Machine-learning estimates, not calculations

surrogate r2SCAN+rVV10 run on CaZnF₄ (001) [I4₁/a] with a LaAlO₃ (011̄2) [R3̄c] overlayer finished: work of separation = 1.79 J/m²
surrogate r2SCAN+rVV10 run on Cmcm ZrSi(001) on P63/mmc Ru(10-10) finished: work of separation = 4.4 J/m²
surrogate r2SCAN+rVV10 run on ThNi₂ (101̄0) [P6/mmm] with a SrPd₂ (100) [Fd3̄m] overlayer finished: work of separation = 3.36 J/m²
surrogate r2SCAN+rVV10 run on ThRh₃ (111) [Pm3̄m] with a SrMg (100) [Pm3̄m] overlayer finished: work of separation = 2.62 J/m²
surrogate r2SCAN+rVV10 run on SrHg (111) [Pm3̄m] with a Pd₃Sn (111) [Pm3̄m] overlayer finished: work of separation = 2.13 J/m²
surrogate r2SCAN+rVV10 run on Sr₃GeO (100) [Pnma] with a PtS (101) [P4₂/mmc] overlayer finished: work of separation = 1.76 J/m²
surrogate r2SCAN+rVV10 run on Bi₂GeTe₄ (0001) [R3̄m] with an Ag (110) [Fm3̄m] overlayer (remark: this method failed a lab check: work of separation) finished: work of separation = 0.85 J/m²
surrogate r2SCAN+rVV10 run on TmIn₃ (110) [Pm3̄m] with a TiGa₃ (101) [I4/mmm] overlayer finished: work of separation = 2.22 J/m²
surrogate r2SCAN+rVV10 run on Pnnm Pd2B(101) on P-6m2 TaN(11-20) finished: work of separation = 3.94 J/m²
surrogate r2SCAN+rVV10 run on Ta(110) on Ca-ended CaSnO3(010) (orthorhombic perovskite structure) (remark: this method failed a lab check: a work of adhesion's change between two substrates) finished: work of separation = 1.89 J/m²
surrogate r2SCAN+rVV10 run on Pm-3m TmIn3(111) on P-3m1 NiTe2(0001) finished: work of separation = 1.22 J/m²
surrogate r2SCAN+rVV10 run on Sr₃P₂O₈ (011̄2) [R3̄m] with a Bi₂O₂Te (112) [I4/mmm] overlayer finished: work of separation = 1.24 J/m²